| formula | space group | functional | modulus of rigidity (G) [GPa] |
|---|---|---|---|
| CuCo2Te4 | Fd-3m, No. 227 | ML-r²SCAN | 33.2 |